ML estimates for known or invented materials.

[ML-HSE06+D3] Sr5In4Te4S7 in Imm2, No. 44: estimated energy gap = 2.02 eV
[ML-HSE06] KLu3Sn4F20 in Cc, No. 9: estimated energy gap = 4.90 eV
[ML-HSE06] Na3Y2(BO3)3 in Amm2, No. 38: estimated energy gap = 5.56 eV
[ML-DD-RSH-CAM with spin-orbit coupling] hexagonal K2GeF6 in P63mc, No. 186: estimated energy gap = 11.26 eV
[ML-HSE06] SrAs2O4 in P21/c, No. 14: estimated energy gap = 4.88 eV
[ML-HSE06] BaCdPH in R-3m, No. 166: estimated energy gap = 1.90 eV
[ML-evGW0] HgAlAsTe in R3m, No. 160: estimated energy gap = 0.93 eV
[ML-DD-r²SCANH with spin-orbit coupling] Ca2C3 in C2/m, No. 12: estimated energy gap = 1.99 eV